Estimated by a model fitted to DFT

Calculations on the tetragonal zirconia (001)/orthorhombic silver(III) oxide (010) interface with ML-estimated r2SCAN+rVV10 yield an ideal work of separation of 1.96 J/m².